Machine-learning estimates, not calculations

estimated r²SCAN+rVV10 gives I4_1md TaAs(101) with a P2_1/m TaSe3(10-1) overlayer an ideal work of separation of 1.47 J m⁻².
estimated r²SCAN+rVV10 gives Pnnm PtGe2(110) with an I4_1/amd WB(112) overlayer an ideal work of separation of 2.19 J m⁻².
estimated r²SCAN+rVV10 predicts that CaMoO4(112) (scheelite type) covered by Pd(111) (remark: this method failed a lab check: a work of adhesion's change between two substrates) has an ideal work of separation of 0.81 J m⁻².
estimated r²SCAN+rVV10 predicts that I4/m Hf5Te4(110) on I4/m Nb5Te4(110) has an ideal work of separation of 1.41 J m⁻².
estimated r²SCAN+rVV10 gives Fm-3m Na2S(110) with a Pm-3m TaIr3(110) overlayer (remark: this method failed a lab check: work of separation) an ideal work of separation of 1.52 J m⁻².
estimated r²SCAN+rVV10 predicts that Cmcm Sr3Sn2O7(100) with a Pm-3m Cu3Au(100) overlayer (remark: this method failed a lab check: work of separation) has an ideal work of separation of 1.04 J m⁻².
estimated r²SCAN+rVV10 predicts that Pm-3m LaPd3(110) with a Fm-3m Co2FeAl(110) overlayer has an ideal work of separation of 3.7 J m⁻².
estimated r²SCAN+rVV10 predicts that P6422 TaSi2(10-11) on I4/mcm Nb5Si3(110) has an ideal work of separation of 3.97 J m⁻².